crystal & space group & case & theory & remark & transition level above valence band (0/-1) [eV] \\
\hline
SrKP3O9 & P-6c2, no. 188 & Sr_K & ML-HSE & further charges may be stable & 6.45 \\